These calculated values have been blurred a little, so none is exact

compound & space group & system & method & remark & result \\
\hline
hexagonal La2O3 & P-3m1 & Sr at a site normally held by La as a nearest neighbour of a single N atom replacing O & approximate HSE06 & the host may rearrange around N_O–Sr_La(+1); the host may rearrange around N_O(+2) & binding energy associated with N_O(+2) + Sr_La(-1) → N_O–Sr_La(+1) 0.67 eV \\
m-ZrO2 & - & complex of substitutional hafnium on the zirconium sublattice and a titanium atom occupying a zirconium site & approximate HSE06 & - & binding energy (positive if they attract) (Hf_Zr(0) + Ti_Zr(0) → Hf_Zr–Ti_Zr(0)) 0.12 eV \\